Zn<sub>2</sub>Si<sub>5</sub>O<sub>12</sub> (010) surface in P2<sub>1</sub>2<sub>1</sub>2<sub>1</sub>, from the bulk band edges; ML-r²SCAN; VBM depth below vacuum: 8.29 eV
SbIn<sub>2</sub>S<sub>4</sub> (110) surface in P4/nnc, from the bulk band edges; ML-r2SCAN+rVV10; VBM depth below vacuum: 5.51 eV
Gd<sub>2</sub>(C<sub>3</sub>H<sub>2</sub>O<sub>6</sub>)<sub>3</sub>·6H<sub>2</sub>O (10-14) surface in R32, from the bulk band edges; ML-HSE06; VBM depth below vacuum: 7.88 eV
CaBi<sub>2</sub>SiO<sub>6</sub> (100) surface in P2<sub>1</sub>2<sub>1</sub>2<sub>1</sub>, from the bulk band edges; ML-r2SCAN+rVV10; VBM depth below vacuum: 6.13 eV
thallium scandium molybdenum oxide (TlScMo<sub>2</sub>O<sub>8</sub>) in P4/nnc, (100) face, from the bulk band edges; ML-r²SCAN; VBM depth below vacuum: 8.10 eV
Ba(OH)F in Pnma, (101) surface, from the bulk band edges; ML-HSE06; VBM depth below vacuum: 6.39 eV
aluminum gallium sulfide (AlGaS<sub>3</sub>) in Pnma, (100) face, from the bulk band edges; ML-r²SCAN; VBM depth below vacuum: 6.95 eV
nickel tin molybdenum oxide (NiSnMoO<sub>6</sub>) in P-31c, (10-12) face, from the bulk band edges; ML-HSE06; VBM depth below vacuum: 8.37 eV
ScCrO<sub>4</sub>F (130) surface in Pmc2<sub>1</sub>, from the bulk band edges; ML-HSE06; VBM depth below vacuum: 9.71 eV
Cu2CdGeSe4 in I-42m, (102) surface, from the bulk band edges; ML-r²SCAN; VBM depth below vacuum: 5.19 eV
Ba<sub>2</sub>Ge<sub>3</sub>O<sub>8</sub> (111) surface in C2/m, from the bulk band edges; ML-r²SCAN; VBM depth below vacuum: 5.92 eV
hafnium tin sulfide (HfSn<sub>15</sub>S<sub>32</sub>) in R-3m, (0001) face, from the bulk band edges; ML-r2SCAN+rVV10; VBM depth below vacuum: 6.87 eV
SbAs2S3O12F9 in P212121, (120) surface, from the bulk band edges; ML-HSE06; VBM depth below vacuum: 10.25 eV
BaTiO3 in R-3m, (10-14) surface, from the bulk band edges; ML-r2SCAN+U; VBM depth below vacuum: 5.98 eV
barium yttrium chromium oxide (Ba<sub>4</sub>YCr<sub>7</sub>O<sub>22</sub>) in P2<sub>1</sub>/m, (20-1) face, from the bulk band edges; ML-HSE06; VBM depth below vacuum: 6.57 eV
yttrium manganese oxide (Y<sub>2</sub>MnO<sub>4</sub>) in I4/mmm, (114) face, from the bulk band edges; ML-HSE06; VBM depth below vacuum: 4.49 eV